Machine-learning estimates, not calculations

| formula | method | remark | ideal work of separation [J/m²] |
|---|---|---|---|
| WC(10-10) (P-6m2)/MgF2(100) (P42/mnm) junction | ML-estimated r2SCAN+rVV10 | this method failed a lab check: work of separation | 0.5 |